Task: estimate the ML-r2SCAN result for K2NaScH6 (331) (Fm-3m, cubic).
Answer: specific surface energy 0.36 J/m2

Task: estimate the ML-PBEsol result for CoCu4Ti (R-3m, rhombohedral).
Answer: room-temperature resistivity 20.7 μΩ·cm